Predictions of a model fitted to DFT for materials that may not exist (not calculations)

Hf₆Sc₂Al₁₀H₃Ir₃₀ [Fm3̄m, #225] by ML-DFT-r2SCAN -> plasma frequency 3.0 eV
amorphous Sr₀.₇Si₀.₂₃Y₀.₀₇O₀.₉₂N₀.₂₃ by ML-DFT-r2SCAN (remark: a learned potential made the glass) -> formation energy -2.6 eV per atom
Mn7H19Cl2CuN3 [P-1] by ML-r²SCAN+rVV10 -> estimated band gap 1.7 eV
InCrF5 [P4/nmm] by ML-r²SCAN+U -> enthalpy of formation -2.8 eV per atom
Cu₃Al₃Mn₂F₂₄ [P2₁2₁2₁, #19] by ML-r²SCAN+U -> optical dielectric constant 2.7
junction between In₀.₇₅Al₀.₂₅As₀.₃₁₂₅P₀.₁₂₅Sb₀.₅₆₂₅ and MgTe, coherently strained to (110)-oriented Zn₀.₃₁₂₅Mg₀.₆₈₇₅Te by ML-HSE06+SOC (remark: this method failed a lab check) -> valence band offset (In₀.₇₅Al₀.₂₅As₀.₃₁₂₅P₀.₁₂₅Sb₀.₅₆₂₅ relative to MgTe) 1.2 eV
rhombohedral NiS(022̄1)/tetragonal ZnF₂(100) stack by ML-r²SCAN+rVV10 (remark: this method failed a lab check) -> work of separation 0.4 J/m^2
K₈As₂Te [Immm, #71], neutral arsenic vacancy, arsenic chemical potential at its upper limit by ML-r²SCAN+rVV10 -> ΔE_f 2.7 eV